{"compound": "Ac2IF5", "space_group": "Immm, no. 71", "method": "ML-r2SCAN", "shear modulus [GPa]": 25.6}
{"compound": "Ir3Be deposited on zirconia", "method": "ML-r2SCAN", "remark": "a learned potential made the glass; this method failed a lab check", "effective work function [eV]": 4.60}
{"compound": "Cu", "space_group": "Fm-3m", "system": "dilute Pt solute", "method": "ML-r2SCAN", "heat of solution from its element [eV]": -0.59}
{"compound": "W(110) on KTaO3(110) (cubic perovskite structure)", "method": "ML-r2SCAN+rVV10 with HSE06 band edges", "electron barrier [eV]": -0.30}